Within ML-r2SCAN, tetragonal ordered Si0.5Ge0.5PdS3 (P-42m, No. 111) is found to have an estimated energy band gap of 1.20 eV. Within ML-r2SCAN+rVV10, a rhombohedral Al7Te10(0001) slab (R32, No. 155) is found to have a surface energy per unit area of 0.37 J m-2. Within ML-r2SCAN, quasi-harmonic to first order, monoclinic ScV3Fe2Si2Pt4 (P21/m, No. 11) is found to have an average linear CTE at room temperature (r2SCAN) of 9.3 ppm/K. Within ML-r2SCAN with HSE06 band edges, the Rh2Si/GaN (10-10) contact (remark: this method failed a lab check) is found to have a φBn of 1.16 eV. Within ML-r2SCAN, a-Si0.79Y0.21O1.007N0.592 (remark: a learned potential made the glass) is found to have an estimated band gap (tail states included) of 3.57 eV. the TaCr2/GaSb (110) contact was studied in ML-r2SCAN, where its interface energy equals 1.07 J m-2. Within ML-r2SCAN+rVV10, orthorhombic BeGeAs2 (Pca21, No. 29) is found to have a CBM effective mass of 0.37 m_0. Within ML-r2SCAN+rVV10, orthorhombic CsTlP2S6 (Pmmn, No. 59) is found to have a formation energy of -0.62 eV atom⁻¹. Within ML-r2SCAN with HSE06 band edges, ScNiGa2 on GaN(000-1) (remark: this method failed a lab check) is found to have a φBn of 0.74 eV. Within ML-r2SCAN, a-La0.45Si0.28Y0.21Ti0.06O0.998N0.448 (remark: a learned potential made the glass) is found to have an estimated band gap (tail states included) of 2.84 eV. Within ML-r2SCAN, amorphous Si51Co49 oxide (remark: a learned potential made the glass) is found to have a low-frequency dielectric constant of 6.73. Within ML-r2SCAN+rVV10, BL Y2I5 (remark: this method failed a lab check) is found to have a work of separation W_sep of 0.198 J m-2.